Rough figures, taken from calculations and perturbed at random

Sc2O3 (space group Ia-3), +3 state of the Cl_O–V_O complex, bixbyite
functional: approximate r2SCAN
hopping barrier for long-range diffusion (in all three dimensions): 2.38 eV